Approximate values: calculated results with some random noise added.

For the Si<sub>0.5</sub>Ge<sub>0.5</sub>/Ge(001) heterojunction with an interfacial Ge or Si atom replaced by Al (1.55×10¹⁴ per cm²) (remark: the alloy is an ordered stand-in), the segregation energy from bulk Si<sub>0.5</sub>Ge<sub>0.5</sub> expected from approximate HSE is about -0.23 eV.
At the approximate HSE level, the association energy for Fermi level at the valence band maximum (energy released on pairing) for a substitutional C impurity at the S site paired with a substitutional C impurity at the S site in 2H-MoS<sub>2</sub> (P6<sub>3</sub>/mmc) is 0.73 eV.
What does approximate r²SCAN give for the minimum energy found with respect to the nearest pair for charge -3 and defect–defect distance 4.2 Å of C on O's site next to Sc on Hf's site in HfZrO4 (Pc, an ordered alloy)? -0.7 eV.
In the case of migration of the F<sub>O</sub>–V<sub>O</sub> pair in MgO (3+ charge state) (remark: The guest and the vacancy have formal charges of one sign, so they may repel, and be kept together only by the definition), the highest solute-jump saddle-point energy E<sub>sp</sub> from approximate HSE is 1.25 eV.
In the approximate HSE description of a substitutional C impurity at the O site paired with a substitutional Sr impurity at the Zr site in m-ZrO<sub>2</sub>, the association energy for (C<sub>O</sub>–Sr<sub>Zr</sub>)<sup>0</sup> from C<sub>O</sub><sup>2+</sup> + Sr<sub>Zr</sub><sup>2-</sup> (energy released on pairing) is 1.43 eV.
Our approximate r²SCAN estimate of the W<sub>sep</sub> (unrelaxed) for crystalline Mo<sub>3</sub>Hf/amorphous HfO<sub>2</sub>, with 2 interfacial O atoms per nm² (remark: a learned potential made the glass) is about 2.69 J/m2.
According to approximate r²SCAN+rVV10, the work of separation (WoS) for a CuGaTe<sub>2</sub>(110)/Cs<sub>2</sub>ZrCl<sub>6</sub>(110) junction equals about 0.0 J/m2.
The approximate HSE value of the association energy for neutral defects (energy released on pairing) for a substitutional Ta impurity at the Hf site paired with an O self-interstitial in monoclinic ordered Hf<sub>0.5</sub>Zr<sub>0.5</sub>O<sub>2</sub> (Pc, an ordered alloy) (remark: the host may rearrange around Ta_Hf–O_i(0)) is about 1.9 eV.
Turning to TaGe2 on In2AsP(001) (remark: this method failed a lab check: a barrier's change between two contacts on one III–V crystal; this method failed a lab check: a barrier's change between two nitrides or other such compounds on Si or Ge), the approximate r²SCAN with HSE06 band edges barrier height Φ<sub>Bp</sub> amounts to about 1.16 eV.
What does approximate HSE give for the segregation energy from bulk Al<sub>0.25</sub>Ga<sub>0.75</sub>N of Al<sub>0.25</sub>Ga<sub>0.75</sub>N on (0001) GaN with O substitution for N at the interface (2.85×10¹⁴ per cm²)? -0.06 eV.
For S for Si in plane 1 (site 2, with 2 Ti and 3 Si as neighbours) at a contact of amorphous Ti0.50Si0.50 on Si, sample 13, we find the approximate HSE06 with spin–orbit coupling energy of segregation from the bulk to be -1.52 eV.
Going by approximate r²SCAN+rVV10 with HSE06 band edges, the E<sub>c</sub>(LaOS) - E<sub>c</sub>(InAs) for a LaOS(201)/InAs(110) junction should be 1.8 eV.
Approximate HSE | a substitutional As impurity at the Si site paired with a substitutional Ge impurity at the Si site in 4H-SiC | association energy for neutral defects (energy released on pairing) | about -0.06 eV
For reference, the approximate HSE migration barrier along [0 0 1] for interstitial Al (Al<sub>i</sub>) diffusion in orthorhombic HfO<sub>2</sub> (Pca2<sub>1</sub>, polar orthorhombic, 3+ charge state) (remark: 1 of the search's elastic bands or relaxations gave no result, which could hide a lower path) is about 1.99 eV.
With the approximate HSE functional, the trap level E<sub>t</sub> − E<sub>v</sub> (2+/0) for a substitutional La impurity at the Ca site paired with the H interstitial in cubic CaF<sub>2</sub> (remark: La_Ca–H_i(+2) is lower with its parts further apart) works out to about 5.07 eV.
Our approximate r²SCAN estimate of the band offset shift (GaP − Si) for lead occupying the silicon site at the interface of GaP grown on (001)-oriented silicon (1.69×10¹⁴ per cm²) is about 0.10 eV.
